Estimates, from a fitted model

Each compound, then its ML-estimated elastic constant C11 [GPa]
AgH: 83
Ag3As: 119
Er2H3S2I3Cl2: 42.2
Cu3Al2Ge3Se12: 66
MgP2 [P4_12_12, #92]: 75
H2Ca3Nb2O9: 153
Rb10Zn2Se3Br26: 21.5
Ge0.55Sn0.45: 92